Crystal & Space group & Case & Functional & Remark & Result \\
\hline
Ag1 Al1 Cu1 Rb1 S5 Sn1 & P222_1, no. 17 & (310) facet & ML-DFT (r2SCAN) & - & ionisation energy 4.83 eV \\
Hf2Pd/BeTe(001) & - & - & ML-r2SCAN with HSE06 band edges & this method failed a lab check & electron Schottky barrier 1.69 eV \\